Neural-network predictions for known or invented materials (not simulated directly).

Lu3V2AsO12 (I-4)
functional: ML-r²SCAN
estimated minimum vertical gap between the valence and conduction bands: 3.04 eV

AlRhRuTi (No. 216)
functional: ML-r²SCAN
vibrational free energy at 200 K: 31.9 meV/atom

Sb2H4CaN8O2 (No. 2)
functional: ML-r2SCAN+rVV10 shifted to the HSE06 gap
estimated energy difference ΔE (absorption onset minus band gap): 0.191 eV

In3SbS6 (No. 11)
functional: ML-r2SCAN+rVV10
Pugh's ratio B/G: 2.11

TiRaNaAsO6 (No. 216)
functional: ML-r2SCAN + SOC
valence-band spin splitting: 0.00 meV

RuFe2CrSr18Ba15 (No. 12)
functional: ML-r²SCAN
average sound speed v_avg: 1.59 km s⁻¹

Cu2ZnGeS4(110) (I-42m)/BaTiO3(11-20) (R3m) interface
functional: ML-r2SCAN+rVV10
interface dipole Δ: 1.35 eV

ZrFeLaSrSiN3 (No. 5)
functional: ML-r²SCAN
E(lowest non-FM order) − E(FM): -35 meV per magnetic atom

Na4Hf2OCl10 (I4/mmm), at 300 K
functional: ML-r2SCAN+rVV10
percentage of the inverse lifetime of heat-carrying phonons due to four-phonon collisions: 22.7

Ga12Ba3Rb4P12 (No. 82)
functional: ML-GW (G0W0 from r2SCAN)
estimated minimum direct band gap with spin-orbit coupling: 1.55 eV

Sr2CuTi3 (No. 123)
functional: ML-r²SCAN
smallest principal plasma frequency: 0.91 eV

CuTa2As6O21 (No. 14)
functional: ML-r²SCAN
splitting between the top valence band and the next same-spin band: 0.010 eV

NdCsS2 (No. 42)
functional: ML-r²SCAN
α_el: 16.5 Å³ per formula unit

CuPdHf2 (No. 123)
functional: ML-r²SCAN
average sound speed v_avg: 1.95 km s⁻¹

Rb2ScMnH6 (R-3)
functional: ML-r²SCAN
non-SOC r2SCAN band gap: 1.58 eV

CoMoTh2 (No. 123)
functional: ML-r²SCAN
volume magnetization μ_0M: 0.011 T